{"formula": "Sr2Pt2Ga15", "sg": "#189", "xc": "ML-DFT-r2SCAN", "maximum plasma frequency [eV]": 4.5}
{"formula": "cubic HfN(100) grown on tetragonal Pt2Si(101)", "xc": "ML-r2SCAN+rVV10", "contact potential difference (CPD) [eV]": -2.8}